Approximate values from a learned model for possibly hypothetical materials (not simulated directly).

Calculations on a neutral In vacancy in Cd13 In2 Se16 (space group I-42m, no. 121) (In-rich) with ML-r2SCAN+rVV10 yield a formation energy E_f of 4.4 eV.
With ML-r2SCAN+rVV10, we obtain for a neutral S vacancy in In1 S3 Sb1 (space group Pnma, no. 62) (S-rich) a formation energy E_f of 2.1 eV.
With ML-r2SCAN+rVV10, we obtain for a neutral O vacancy in Nb1 O8 Te2 Tl1 (space group Pca2₁, no. 29) (O-rich) a formation energy E_f of 2.5 eV.
With ML-r2SCAN+rVV10, we obtain for a neutral S vacancy in Np1 S4 Sr1 Tl2 (space group P2/m, no. 10) (S-rich) a formation energy E_f of 3.4 eV.